compound; space group; method; result
Co10B11Hf5; P4/mmm; ML-r2SCAN, quasi-harmonic to first order; mean linear thermal expansion coefficient at 300 K from r2SCAN 7 ppm/K
BeMg3GeS5; Pc, no. 7; ML-r2SCAN, quasi-harmonic to first order; mean linear thermal expansion coefficient at 300 K from r2SCAN 7 ppm/K
La-Ru-Bi compound LaRuBi; Cmcm, no. 63; ML-r2SCAN+rVV10, quasi-harmonic to first order; mean linear thermal expansion coefficient at 300 K from r2SCAN 12 ppm/K
V5In2Ru8Sn2Ge3; C2/m; ML-r2SCAN+rVV10, quasi-harmonic to first order; mean linear thermal expansion coefficient at 300 K from r2SCAN 8 ppm/K
gallium hafnium oxide (Ga2HfO5); Pbam, no. 55; ML-r2SCAN, quasi-harmonic to first order; mean linear thermal expansion coefficient at 300 K from r2SCAN 6 ppm/K
Pm-Ag compound Pm5Ag3; I4/mcm, no. 140; ML-DFT-r2SCAN; average linear thermal expansivity at T = 300 K 13 ppm/K
rubidium zirconium arsenide (Rb2ZrAs2); P-4m2, no. 115; ML-DFT-r2SCAN; average linear thermal expansivity at T = 300 K 16 ppm/K
strontium tantalum sulfide (SrTa4S8); P1, no. 1; ML-r2SCAN+rVV10, quasi-harmonic to first order; mean linear thermal expansion coefficient at 300 K from r2SCAN 8 ppm/K